Machine-learning estimates for known or invented materials

Within ML-r²SCAN+rVV10, TlAg2RhBr6 [R-3, no. 148] is found to have a hole mass of 2.15 m_e.

Within ML-r2SCAN, Li11In2Ga11O34 [C222, no. 21] is found to have a hole mass of 7.1 m_e.

HgMn5Cl12 [C2/m, no. 12] was studied in ML-r²SCAN+U+rVV10, where its hole mass equals 4.9 m_e.

FrTl2InBr6 [R-3] was studied in ML-r²SCAN+rVV10, where its hole mass equals 2.30 m_e.

Gd(TaO3)(OH)2 [P21, no. 4] was studied in ML-r²SCAN+rVV10, where its hole mass equals 4.1 m_e.

Sr5In6O14 [P21/c, no. 14] was studied in ML-r2SCAN, where its hole mass equals 3.2 m_e.

Within ML-r2SCAN, CaReH9 [P63/mmc, no. 194] is found to have a hole mass of 0.92 m_e.

Within ML-r²SCAN+U+rVV10, GaBr2·2H2O [C2/m, no. 12] is found to have a hole mass of 1.98 m_e.

Within ML-r2SCAN, Ba9Ra3Hf4Ti2Sn6O36 [P21/c, no. 14] is found to have a hole mass of 2.54 m_e.

Within ML-r²SCAN+rVV10, CaBr2 [Pnma] is found to have a hole mass of 1.85 m_e.

Within ML-r²SCAN+rVV10, CrC3N3H6S6 [R-3, no. 148] is found to have a hole mass of 5.5 m_e.

LiSrLuS3 [C2/m, no. 12] was studied in ML-r2SCAN, where its hole mass equals 0.95 m_e.

CuGaI2Br2 [P-1, no. 2] was studied in ML-r²SCAN+rVV10, where its hole mass equals 3.8 m_e.

C6H8NO3As [P21] was studied in ML-r²SCAN+rVV10, where its hole mass equals 5.8 m_e.

Cs4GeSe4 [C2/c, no. 15] was studied in ML-r²SCAN+rVV10, where its hole mass equals 5.4 m_e.

Within ML-r2SCAN, Cu3Al7O12 [P-31m, no. 162] is found to have a hole mass of 4.7 m_e.

Sr2Sb3AsS8 [P-1, no. 2] was studied in ML-r²SCAN+rVV10, where its hole mass equals 1.47 m_e.

Within ML-r²SCAN+rVV10, C14H9Se10S2Yb [P-1, no. 2] is found to have a hole mass of 3.9 m_e.

Within ML-r²SCAN+rVV10, LiHgUBr6 [P312, no. 149] is found to have a hole mass of 3.5 m_e.

KSn4(PO4)3 [R3c, no. 161] was studied in ML-r2SCAN, where its hole mass equals 5.8 m_e.

Cs8TaCuSn2Te4Au8 [P-1, no. 2] was studied in ML-r2SCAN, where its hole mass equals 2.15 m_e.

TbSeBr [Pmmn, no. 59] was studied in ML-r²SCAN+rVV10, where its hole mass equals 0.69 m_e.

Within ML-r2SCAN, Ga2LaF9 [Cc] is found to have a hole mass of 12.4 m_e.

Rb4CdZnSn2 [Cmm2, no. 35] was studied in ML-r2SCAN, where its hole mass equals 1.31 m_e.